Estimated by a model fitted to DFT

CuAu-type InGaAs2, 1NN complex of substitutional Ba on the In site with an interstitial C atom, an ordered alloy / ML-predicted HSE06 / binding energy of the +1 complex 1.06 eV
rutile GeO2, Fe on Ge's site next to interstitial K / ML-estimated HSE06 / energy lowering upon pairing, Fe_Ge(+1) + K_i(+1) → Fe_Ge–K_i(+2) -0.08 eV
bixbyite In2O3, N in place of one O atom beside Ca replacing an In atom / surrogate HSE06 / pair binding energy (Ca_In(-1) + N_O(+2) → Ca_In–N_O(+1)) 1.37 eV
cubic diamond (carbon), substitutional As adjacent to substitutional vanadium / ML-predicted hybrid DFT (HSE06) / E_bind for (As_{C}-vanadium_{C})¹⁺ from As_{C}¹⁺ + vanadium_{C}⁰ (positive = bound) -0.33 eV